Estimated by a model fitted to DFT

compound; theory; remark; ideal work of separation (W_sep) [J/m^2]
Pt(111)–Ti2N(111) interface; estimated r2SCAN+rVV10; this method has passed no lab check, and failed one on pairs that react; 4.35